Estimated by a model fitted to DFT

- ZnSe, migration of the Sn interstitial, +2 charge state: ML-HSE migration barrier 1 eV
- 4H-SiC in #186, Cl–Li defect pair (Cl_i–Li_i): ML-estimated HSE pair binding energy for neutral defects (> 0 is attractive) 2.67 eV
- beta-Ga2O3 in C2/m, As on O's site next to interstitial N: ML-predicted HSE pair binding energy for (As_O-N_i)^2+ formed from As_O^+ + N_i^+ (> 0 is attractive) 1.05 eV
- wurtzite AlN in P63mc, Ti on Al's site next to interstitial Cl: estimated HSE pair binding energy for neutral defects (> 0 is attractive) 1.77 eV
- orthorhombic Si2N2O, migration of the I_N–V_N pair, +3 charge state: ML-predicted r²SCAN migration barrier 4.29 eV
- bixbyite In2O3, migration of the W interstitial, +3 charge state: ML-estimated r²SCAN migration barrier 1.73 eV
- monoclinic HfO2 in P21/c, Lu on Hf's site next to Se on O's site: estimated HSE (remark: shallow levels aren't counted) E_c − ε(7+/5+) 5.2 eV
- GaN, H–Li defect pair (H_i–Li_i): ML-predicted HSE pair binding energy for neutral defects (> 0 is attractive) 1.75 eV
- hexagonal La2O3, migration of the Re_La–V_La pair, +1 charge state: ML-predicted r²SCAN migration barrier 2.2 eV
- MgO, C–Li defect pair (C_O–Li_i): estimated HSE pair binding energy for (C_O-Li_i)^7+ formed from C_O^6+ + Li_i^+ (> 0 is attractive) -1.99 eV
- α-Al2O3, Fe–H defect pair (Fe_Al–H_i): estimated HSE pair binding energy for neutral defects (> 0 is attractive) 3.04 eV
- HfZrO4 in #7, Mn–Si defect pair (Mn_Hf–Si_Hf), alloy in an ordered configuration: ML-HSE pair binding energy for (Mn_Hf-Si_Hf)^5- formed from Mn_Hf^3- + Si_Hf^2- (> 0 is attractive) -0.57 eV